Task: estimate the ML model of a dielectric-dependent hybrid + spin-orbit coupling result for the junction between β-(AlxGa1−x)2O3 (x = 0.375) and β-(AlxGa1−x)2O3 (x = 0.625), pseudomorphic on β-Al0.5In0.5GaO3(010) (remark: this method failed a lab check).
Answer: valence band offset ΔEv (positive if lower in β-Al1.25Ga0.75O3) 0.11 eV

Task: estimate the ML-HSE06 result for Y6TcO12 (No. 214).
Answer: estimated VBM–CBM gap 1.76 eV

Q: What does ML-r2SCAN give for Rb4Li3Tl2Ga3F18 (10-11) (No. 164)?
A: The ionization potential is 6.37 eV.

Task: estimate the ML-HSE06 result for Na2Be3Zn3Si10N18 (100) (No. 14) (from the bulk band edges).
Answer: ionization potential 5.81 eV

Task: estimate the ML-r2SCAN result for Y3Rh2Sn7 (010) (No. 65).
Answer: work function 4.17 eV

Q: What does ML-HSE06 give for C30H22 (No. 198)?
A: The formation energy is 0.07 eV atom⁻¹.

Task: estimate the ML-r²SCAN+rVV10 result for a bilayer of CoS (remark: this method failed a lab check).
Answer: work of separation 0.412 J/m2

Q: What does ML-r²SCAN+rVV10 give for a-In11P12Te77 (at.%) (remark: a learned potential made the glass)?
A: The modulus of elasticity in tension is 21.0 GPa.

Q: What does ML-r2SCAN give for CaFeOS (013) (No. 62)?
A: The ionization potential is 3.59 eV.

Task: estimate the ML-r2SCAN result for Sr4NiAu (No. 15).
Answer: bulk modulus K 21.6 GPa

Task: estimate the ML-r2SCAN result for Zn5Ga3OsRh7 (No. 206).
Answer: free-carrier plasma frequency 3.80 eV

Task: estimate the ML-r²SCAN+rVV10 result for C11H9ClCuN9 (No. 11).
Answer: hole eff. mass 11.2 m₀

Q: What does ML-RPBE give for In2Ti2O7 (110) (No. 12)?
A: The O adsorption energy (RPBE) is 3.05 eV.

Q: What does ML-r²SCAN+rVV10 give for Cd3In2Se6 (No. 112)?
A: The isotope-pure κph at room temperature, averaged over directions (BTE, r2SCAN) is 2.38 W/m-K.

Q: What does ML-r²SCAN+rVV10 with HSE06 band edges give for the In(101)/ilmenite-type MgTiO3(10−14) interface?
A: The Ec − EF at the interface is 0.90 eV.

Task: estimate the ML-r²SCAN with HSE06 band edges result for NbRh on H-terminated diamond(111) (remark: this method failed a lab check).
Answer: Ec − EF at the interface 4.34 eV

Q: What does ML-r²SCAN+rVV10 give for monolayer arsenene on Sn(101)?
A: The energy per unit area to separate the interface into unrelaxed slabs is 0.39 J/m2.

Q: What does ML-r²SCAN+rVV10 with HSE06 band edges give for the Mo(110)/orthorhombic perovskite-type LaScO3(010) interface?
A: The Ec − EF at the interface is 2.29 eV.

Q: What does ML-r²SCAN+U give for LiAg7Ga8O16 (R3m) (at 300 K)?
A: The κL (isotopically pure) is 8.2 W/m-K.

Task: estimate the ML-r²SCAN+rVV10 result for TiSiOF6 (No. 1).
Answer: electron effective mass m* 22.8 m₀

Q: What does ML-r²SCAN+U give for SrCuP4O12 (No. 15)?
A: The estimated VBM–CBM gap is 2.70 eV.

Q: What does ML-r²SCAN+rVV10 give for the (100) surface of CaHfO3 (F222)?
A: The ionization potential is 5.62 eV.

Q: What does ML-r2SCAN give for amorphous La56Hf44 oxide (remark: a learned potential made the glass)?
A: The εs is 22.8.

Task: estimate the ML-PBEsol result for Pt2ZnAl2Ge (No. 122).
Answer: formation energy -0.65 eV atom⁻¹

Task: estimate the ML-r²SCAN+rVV10 with HSE06 band edges result for a MoSi2(101) (I4/mmm) contact to CuBS2(110) (I-42d) (remark: this method failed a lab check).
Answer: Ec − EF at the interface 1.29 eV

Q: What does ML-r²SCAN+rVV10 give for MgCdSi2As4 (No. 82)?
A: The electron effective mass m* is 0.275 m₀.

Q: What does ML-HSE06 give for Ba2TaO5 (No. 1)?
A: The estimated VBM–CBM gap is 4.11 eV.

Task: estimate the ML-r2SCAN result for HfScMoCo (No. 99).
Answer: formation energy -0.09 eV atom⁻¹

Task: estimate the ML-r2SCAN result for the neutral zinc vacancy in SrZnSi3O8 (No. 2) (zinc-rich environment).
Answer: ΔEf 7.54 eV

Task: estimate the ML-r²SCAN+rVV10 with HSE06 band edges result for monolayer Bi2Se3 on Cu(111) (remark: this method failed a lab check).
Answer: Ec − EF at the interface -0.88 eV

Task: estimate the ML-r2SCAN result for BeMnO2 (211) (No. 122).
Answer: ionization potential 4.36 eV

Task: estimate the ML-r2SCAN result for germanium dissolved at low concentration in Ir (No. 225).
Answer: dissolution energy from the elemental solute 0.46 eV